Approximate values from a learned model for materials that may not exist:

Within ML-HSE, Sm₂O₃ (samarium(III) oxide) in Cmce (remark: 4f levels left out) is found to have an estimated energy band gap of 4.94 eV.
the CuZn (110)/1L MoSi₂N₄ junction was studied in ML-r2SCAN+rVV10, where its unrelaxed work of separation W_sep equals 0.36 J/m^2.
Within ML-r2SCAN+rVV10, ZnCF6 in R-3 is found to have a CBM effective mass of 0.69 m₀.
InS glass (atomic ratio In:S = 29:71) was studied in ML-r2SCAN+rVV10 (remark: a learned potential made the glass), where its mass density (ρ) equals 3.75 g/cm³.
Within ML-r²SCAN, GaMnRuIr₅ in P6₃/mmc is found to have a formation energy from the elements of -0.18 eV/atom.
Within ML-r²SCAN, Ag2Mg2SO6 in C2/m is found to have a CBM effective mass of 0.58 m₀.
Within ML-r2SCAN+rVV10, the (0001) surface of Mn2PI in R-3m is found to have an ionization potential of 5.00 eV.
The V_Lu⁰ defect in LuO₂ in C2/m (Lu-rich limit) was studied in ML-r²SCAN, where its E_f equals 13.73 eV.